Estimates, from a fitted model

Each compound, then its ML-estimated thermal conductivity [W/(m K)]
ZrSb2I6NCl | 0.53
Ir3Tl2S2 | 6.9
Cs3Sc2Br9 | 0.56
CaAsI5 | 0.61
Pr3Ge2S8Br | 0.90
NiFe4Bi12 | 3.95
Rb2AgBiBr6 | 0.366
Li8SiS6 | 2.79
CeYGe (F-43m) | 2.30
Cr0.6CuSn1.4O4 | 3.99
Ca(InTe2)2 | 0.75
SrAg2SnS4 | 0.63
LiY0.99Er0.01F4 | 5.6
Cd0.18Mg0.82O | 8.0
La2Zr1.92Te0.08O7 (Fd-3m) | 1.84
ZrSbPt | 5.0
TaCoGe | 7.9
Ni5Ta4O15 (P-3c1) | 4.15
CdBi | 10.2
Rb2NaSb2F13 | 1.18
V0.23CoSbOs0.77 | 5.5
ZnGa2GeSe6 | 1.61
CsSr3SI7 | 0.365
Sc9SiGe2S9 | 4.86
GaSi2HO6 (P-1) | 4.74
SmYO3 (Pnma) | 2.32
Nd0.01Y0.99VO4 | 9.4
Li6YSb3 | 2.16
Cd0.2Mg0.8Te | 2.55
Na4TiS4 | 1.67
CaBe2Sb2 | 7.3
HgSe0.9S0.1 (F-43m) | 0.80